Estimates, from a fitted model

For each compound: ML-estimated atomic volume Ω [Å³]; ML-estimated rigidity modulus [GPa]; ML-estimated bulk modulus K [GPa]; ML-estimated hardness [gigapascals]; ML-estimated formation enthalpy [eV/atom]
Cd3Tl3KCl10: 27.7 9.7 21 0.495 -1.36
PtPd2Ga: 14.47 61 200 3.06 -0.50
RbTiO2: 15.60 39.9 76 6.1 -2.69
MgCo2Ge2 (I4/mmm): 14.53 66 120 6.5 -0.26
SCF3: 15.29 4.49 8 1.04 -1.32
Cs12Sn8SiO4: 38.4 7.8 16 1.30 -0.83
CeCu4Sb2: 18.51 33.4 80 3.13 -0.39
BAs0.08N0.92: 8.68 147 190 32.6 -1.20